We used a machine-learned model to estimate what the named method would give for every value below; these are not calculations or measurements. Some random noise has been added.

Property: attachment energy (one extra neutral interstitial joining a neutral cluster, positive if bound); system: a cluster of two P substituted next to a vacancy in Si with an interstitial Ag atom attached; ML-HSE06 value: 4.38 eV.
Result for the Ti_i defect next to Al on the Ge sublattice in germanium, ML-HSE06 level, binding energy (separated minus paired, all defects neutral): 1.25 eV.
The pair binding energy obtained with ML-HSE06 for Sc occupying one Si site directly beside the S_Si substitutional defect in Si (Fd-3m) (remark: all defects neutral) is 2.77 eV.
According to ML-HSE06, the pair binding energy (neutral charge states, negative if unbound) for the first-neighbour pair formed by the Br-on-Si substitution and an extra Cr atom between lattice sites in SiGe, ordered as zinc blende (the real alloy is random) equals 1.6 eV.
The defect-defect binding energy for the 1NN complex of P substituting for Si with a single C atom replacing Ge in SiGe, ordered as zinc blende (the real alloy is random) (remark: all defects neutral), according to ML-HSE06, is 0.1 eV.
The ML-HSE06 value of the binding energy (energy released when two neutral defects form a neutral pair) for Sb occupying one Si site and N at a site normally held by Si in adjacent positions in the SiGe lattice is 1.4 eV.
We consider Cu at an interstitial site attached to a vacant site bordered by three Zn in substitutional positions in germanium, for which the ML-HSE06 trap binding energy (last interstitial only, all species neutral, positive if trapped) is 1.91 eV.
Turning to the nearest-neighbour configuration of a single N interstitial and Be substituting for Ge in SiGe (F-43m) (remark: all defects neutral), the ML-HSE06 binding energy amounts to about 2.5 eV.
The short answer is that the ML-HSE06 binding energy (separated minus paired, all defects neutral) for SiGe containing one Ta atom in place of a host Ge atom and an extra Li atom between lattice sites as nearest neighbours is 0.42 eV.
The ML-HSE06 result for the complex binding energy (sum of the two neutral formation energies minus that of the neutral pair) of a single S interstitial immediately neighbouring Ga at a site normally held by Ge in Ge is 0.57 eV.
